Estimated by a model fitted to DFT

Task: estimate the ML-predicted r2SCAN+rVV10 result for I4/mmm Ba2ZrO4(001) with an I-4 Cu2ZnSnSe4(100) overlayer.
Answer: work of separation W_sep 0.43 J/m²

Q: What does ML-predicted r2SCAN+rVV10 give for I4/m Ti5Se4(110) with a Cmcm YGe(111) overlayer?
A: The work of separation W_sep is 1.1 J/m².